{"formula": "monoclinic PtSe2O5", "sg": "C2/c, No. 15", "xc": "ML-r2SCAN+rVV10", "phonon free energy at 100 K [meV per atom]": 65}
{"formula": "rhombohedral Sr2YRuO6", "sg": "R3, No. 146", "xc": "ML-DFT (r2SCAN)", "phonon free energy at 100 K [meV per atom]": 54}
{"formula": "KAgBr3", "sg": "R-3c", "xc": "ML-r2SCAN+rVV10", "phonon free energy at 100 K [meV per atom]": 5}
{"formula": "monoclinic WSbSe", "sg": "P2_1/c, No. 14", "xc": "ML-DFT (r2SCAN)", "phonon free energy at 100 K [meV per atom]": 27}
{"formula": "orthorhombic LaNiGe2", "sg": "Cmcm, No. 63", "xc": "ML-DFT (r2SCAN)", "phonon free energy at 100 K [meV per atom]": 24}
{"formula": "AsSe", "sg": "Fm-3m", "xc": "ML-r2SCAN+rVV10", "phonon free energy at 100 K [meV per atom]": 13}
{"formula": "cubic Y2BaS4", "sg": "Fd-3m, No. 227", "xc": "ML-DFT (r2SCAN)", "phonon free energy at 100 K [meV per atom]": 28}
{"formula": "monoclinic Cs3BiTe3", "sg": "C2/c, No. 15", "xc": "ML-r2SCAN+rVV10", "phonon free energy at 100 K [meV per atom]": -4}